Estimated by a model fitted to DFT

B3 AlSb (111)B/cubic GeTe (111) interface | ML-r²SCAN+rVV10 | separation work 0.9 J/m2
CuZn (110)/TaSi₂ (101̄1) | ML-r²SCAN+rVV10 (remark: this method has passed no lab check, and failed one on pairs that react) | ideal work of separation (W_sep) 2.8 J/m2